| Compound | Space group | Theory | Estimated band gap E<sub>g</sub> [eV] |
|---|---|---|---|
| K2TeCl2F4 | I4/mmm | ML-DFT-HSE06 | 4.03 |
| orthorhombic MgGe<sub>2</sub>B<sub>12</sub> | Pnma | ML-DFT-HSE06 | 2.70 |